# Output of a DFT surrogate for known or invented materials (not first-principles results)

[ML-r2SCAN+rVV10] BiPtLa3 (Cmcm, #63): E_coh (SOC) = 4.98 eV atom⁻¹
[ML-r²SCAN] Cr2AcNaO8 (I-4m2, #119): E_coh (SOC) = 5.29 eV atom⁻¹
[ML-r²SCAN] Fe12Si3Pt10Au5 (P6322, #182): E_coh (SOC) = 4.88 eV atom⁻¹
[ML-r²SCAN] ScBa3Sb2O9 (P-3m1, #164): E_coh (SOC) = 5.39 eV atom⁻¹
[ML-r²SCAN] SnTi2Hf (Cmcm, #63): E_coh (SOC) = 4.98 eV atom⁻¹
[ML-r²SCAN] HgRh2Si (P21/c, #14): E_coh (SOC) = 4.42 eV atom⁻¹
[ML-r²SCAN] Sr2Zn5Si6Pd4 (P63/m): E_coh (SOC) = 3.66 eV atom⁻¹
[ML-r²SCAN] Zn4Pt4Ba5 (I4/m, #87): E_coh (SOC) = 3.42 eV atom⁻¹
[ML-r²SCAN] PtRhMoTa (Pmmm, #47): E_coh (SOC) = 6.43 eV atom⁻¹
[ML-r²SCAN] ZnIr2Sc3 (Cmmm, #65): E_coh (SOC) = 5.28 eV atom⁻¹
[ML-r2SCAN+rVV10] Mg2PbBi2 (P-3m1): E_coh (SOC) = 2.13 eV atom⁻¹
[ML-r²SCAN] TaPFe6 (P4/mmm, #123): E_coh (SOC) = 4.92 eV atom⁻¹